Machine-learning estimates, not calculations

Zr(0001) on top of B-terminated MoB2(0001) (rhombohedral MoB2 structure) | surrogate r²SCAN+rVV10 (remark: this method has passed no lab check, and failed one on pairs that react) | separation work 5.79 J m⁻²
K2O(110)/Cu2HgGeS4(110) stack | surrogate r²SCAN+rVV10 | ideal work of separation (W_sep) 1.24 J m⁻²